Surrogate-model predictions

C in Fd-3m, no. 227, Sb–vacancy pair moving on the C sublattice, diamond-cubic, charge state -2 | ML-estimated r²SCAN | migration barrier: 9.23 eV
MgO in Fm-3m, Fe migration by the interstitial mechanism, rock-salt, charge +3 | surrogate HSE | migration barrier: 0.76 eV
Si3N4 in P63/m, As migration by the interstitial mechanism, β-phase, charge +3 | ML-estimated r²SCAN | migration barrier: 0.27 eV
Ta in Im-3m, no. 229, Sb–vacancy pair moving on the Ta sublattice, bcc | ML-r²SCAN | migration barrier: 1.02 eV
SiC in F-43m, no. 216, migration of the N interstitial, 3C, charge state -1 | estimated r²SCAN | migration barrier: 2.1 eV
ZrO<sub>2</sub> in P2<sub>1</sub>/c, no. 14, As–vacancy pair moving on the O sublattice, monoclinic, charge state +3 | ML-predicted HSE | migration barrier: 2.6 eV
HfO<sub>2</sub> in P2<sub>1</sub>/c, no. 14, migration of the Fe interstitial, monoclinic, charge state +3 | ML-predicted r²SCAN | migration barrier: 3.3 eV
TiO2 in I41/amd, Co migration by the interstitial mechanism, anatase, charge +2 | estimated HSE | migration barrier: 0.78 eV
BAs in F-43m, no. 216, Y–vacancy pair moving on the B sublattice, zinc-blende, charge state -1 | ML-predicted r²SCAN | migration barrier: 3.84 eV
Al<sub>2</sub>O<sub>3</sub> in C2/m, no. 12, migration of the N interstitial, θ-phase, charge state +3 | ML-r²SCAN | migration barrier: 1.27 eV
GaSb in F-43m, no. 216, migration of the W interstitial, zinc-blende, charge state 0 | estimated HSE | migration barrier: 1.12 eV
SrTiO<sub>3</sub> in I4/mcm, no. 140, migration of the As interstitial, tetragonal, charge state -1 | ML-estimated HSE | migration barrier: 1.08 eV